Rough figures, taken from calculations and perturbed at random.

The free energy of grain boundary segregation for phosphorus in hexagonal close-packed cobalt at 800 K, according to approximate r²SCAN, is about -0.25 eV.
This section concerns the Nb$_\text{Zr}$-Ge$_\text{Zr}$ associate in monoclinic ZrO$_2$, whose binding energy of the complex (isolated defects minus complex) for neutral pair from neutral constituents in approximate HSE is about -0.2 eV.
The approximate LDA (Quantum ESPRESSO, on a learned potential's structure, mesh ang: 48) value of the ΔE$_{seg}$ per defect for a Σ11(113) grain boundary in copper with oxygen occupying interstitial position 1 is -0.84 eV.
The entry for the point defect C$_\text{Si}$ in α-quartz SiO$_2$ (P3$_2$21) records the approximate PBE0 trap level E$_t$ − E$_v$ (0/+) as about 1.2 eV.
When S_Ge at the a-Ti$_{0.50}$Ge$_{0.50}$/Ge contact (plane 2, site 2, 4 Ge neighbours, sample 1) is treated with approximate r2SCAN (VASP, relaxed), the ΔΦ$_{Bn}$ is about -0.33 eV.
Next is S interstitial migration in GeO$_2$ (P4$_2$/mnm, rutile, net charge 0), where approximate HSE puts the migration energy along [0 0 1] at about 0.8 eV.
The approximate r2SCAN+rVV10 with HSE06 band edges result for the valence band offset of GaSe with respect to BiOCl of a bismuth oxychloride/gallium selenide heterobilayer (remark: this method failed a lab check: barrier for holes) is about 1.8 eV.
Applied to the Si$_\text{Ge}$-S$_\text{Ge}$ associate in α-Ge, approximate HSE gives the binding energy of the complex (isolated defects minus complex) for neutral pair from neutral constituents as about -0.37 eV.
As for the β-(Al$_{0.25}$Ga$_{0.75}$)$_2$O$_3$/β-Al$_{1.25}$In$_{0.5}$Ga$_{0.25}$O$_3$ interface (substrate: β-Al$_{0.75}$Ga$_{1.25}$O$_3$(001)) (remark: this method failed a lab check: barrier for holes), the valence band offset of β-Al$_{0.5}$Ga$_{1.5}$O$_3$ with respect to β-Al$_{1.25}$In$_{0.5}$Ga$_{0.25}$O$_3$ with approximate dielectric-dependent hybrid with spin–orbit coupling comes out at about -0.10 eV.
Question: For Pnnm RuP2(010) on Fddd BaAu2P4(001), what is the W$_{sep}$ in approximate r2SCAN+rVV10? Answer: 1.65 J/m2.
The approximate r2SCAN+rVV10 with HSE06 band edges functional places the conduction band offset of LaOBr with respect to BiITe for a lanthanum oxybromide/BiITe heterobilayer at about 1.98 eV.
The approximate r²SCAN data give the interface segregation energy with respect to a bulk-like site in Si$_{0.75}$Ge$_{0.25}$ for the Li interstitial at the interface between the Si layer and the underlying Si$_{0.75}$Ge$_{0.25}$(001) (0.83·10¹⁴ at./cm²) (remark: the alloy is an ordered stand-in) as 0.04 eV.
The conduction band offset of BiOF with respect to Si$_3$N$_4$ obtained with approximate r2SCAN+rVV10 with HSE06 band edges for bismuth oxyfluoride (001)/hexagonal silicon nitride (10$\bar{1}$0) is about -3.2 eV.
Approximate r²SCAN puts the migration energy along [0 1 0] for Sn migration by the interstitial mechanism in Al2O3 (C2/m, θ-phase, charge 0) at about 0.75 eV.
Going by approximate r2SCAN+rVV10 with HSE06 band edges, the valence band offset of MoSe$_2$ with respect to PdSe$_2$ for a palladium diselenide/molybdenum diselenide heterobilayer (remark: this method failed a lab check: barrier for holes) should be about 0.19 eV.
